## C₄H₁₂Co₂N₂O₈P₂ (#2)
ML-r2SCAN+U+rVV10 results
E(VB) − E(VB−1) in the spin channel of the valence-band maximum: 0.014 eV

## Ga₃La (#221)
ML-DFT (r2SCAN) results
E_form (SOC): -0.49 eV per atom

## Au₅Se₄Y (#71)
ML-r2SCAN+rVV10 results
resistivity–mean free path product along the best axis: 142 ×10⁻¹⁶ Ω m²

## Bi₂S (#164)
ML-rev-vdW-DF2 results
density of states at the Fermi energy: 0.101 per eV per atom

## AgBa₂NiP₂ (#187)
ML-DFT (r2SCAN) results
resistivity–mean free path product along the best axis: 18.9 ×10⁻¹⁶ Ω m²

## CrPdSe₃ (#2)
ML-r2SCAN+rVV10 results
E(lowest non-FM order) − E(FM): -11 meV per magnetic atom

## (Br5)(AsF6) (C2/c), O on F's site
ML-DD-RSH-CAM results
remark: further charges may be stable
(0/1-) thermodynamic transition level below the conduction band edge: 1.89 eV

## O₁₂P₃TiV (#148)
ML-r2SCAN+U results
E(lowest non-FM order) − E(FM): -2 meV per magnetic atom

## Mg₂P₄SiZr (#82), Si_Zr defect, growth conditions giving the lowest defect formation energy
ML-r2SCAN with HSE06 band edges results
remark: further charges may be stable
defect formation energy ΔH_D,q (q = 0, E_F = E_V): 0.91 eV

## AlNi₃Si (#12)
ML-DFT (r2SCAN) results
lowest bulk plasmon energy: 19.7 eV

## CoCr₃GaSe₈ (#160)
ML-DFT (r2SCAN) results
single-crystal elastic constant C11: 104 GPa

## CMgRh (#131)
ML-DFT (r2SCAN) results
resistivity–mean free path product along the best axis: 8.5 ×10⁻¹⁶ Ω m²

## HfNbCo2 (Fm-3m)
ML-DFT (r2SCAN) results
absorption cross section per particle volume (C_abs/V) for a small sphere immersed in water, 700 to 1350 nm: 5.68 μm²/μm³

## Al₂FeMn₂NbSb₆ (#146)
ML-r2SCAN+rVV10 results
P(E_F): 0 %

## La₂O₆Pu (#71)
ML-DFT (r2SCAN) results
E(VB) − E(VB−1) in the spin channel of the valence-band maximum: 0.418 eV

## AlBeInS₄ (#82)
ML-DFT (r2SCAN) results
polaronic electron mass: 0.366 m0